Calculated results with some random noise added

HfZrO4 (Pc), Si-on-Hf substitution adjacent to Sc on the Hf sublattice, an ordered alloy | approximate HSE06 | neutral binding energy 0.41 eV
zinc-blende BAs, As on B's site next to Be on B's site | approximate HSE06 | binding energy with pair and constituents neutral 2.33 eV
beta-SiC, Al on Si's site next to C on Si's site | approximate HSE06 | pair binding energy for a Fermi level at the conduction band's bottom 0.04 eV
2H-WSe2, single Se vacancy with Cl occupying one Se site as its nearest neighbour | approximate HSE06 | complex binding energy for total charge 0 0.75 eV
bixbyite In2O3, Zr_In substitution beside a carbon atom occupying an oxygen site | approximate HSE06 | binding energy for E_F pinned at the conduction band's bottom -0.14 eV
β-Si3N4, C_Si-V_N pair | approximate HSE06 (remark: C_Si–v_N can rearrange into a lower defect) | energy lowering upon pairing, C_Si(-1) + v_N(-1) → C_Si–v_N(-2) 2.38 eV
zinc-blende SiGe, complex of an As atom occupying a Si site and B in place of one Ge atom, an ordered alloy | approximate HSE06 | Fermi-level-dependent binding energy at the valence band's top 0.38 eV
baddeleyite (ZrO2), Sc_Zr-Ta_Zr complex | approximate HSE06 | binding energy associated with Sc_Zr(0) + Ta_Zr(+1) → Sc_Zr–Ta_Zr(+1) 0.34 eV
β-Ga2O3 (C2/m), Al on Ga's site next to Mg on Ga's site | approximate HSE06 | fixed-charge binding energy (q = 0) -0.24 eV
corundum (Al2O3), complex of Ge replacing an Al atom and Hf at an Al site | approximate HSE06 | complex binding energy for total charge 0 1.29 eV
wurtzite GaN, N vacancy beside In in place of one Ga atom | approximate HSE06 | binding energy (positive if they attract) (In_Ga(0) + v_N(+3) → In_Ga–v_N(+3)) -0.08 eV
silicon, Al substituting for Si paired with a missing Si atom | approximate HSE06 | binding energy (positive if they attract) (Fermi level at mid-gap) 1.26 eV